1. Mn3Ni4Pt6Zn3 [P4/mmm]: ML-DFT-r2SCAN formation energy -0.47 eV/atom
2. AuSY3 [Pnma]: ML-r²SCAN+rVV10 formation energy -1.36 eV/atom
3. AlAs2KZn [P3m1]: ML-r²SCAN+rVV10 formation energy -0.56 eV/atom
4. rubidium hexabromotellurate [I4/m]: ML-r²SCAN+rVV10 formation energy -1.18 eV/atom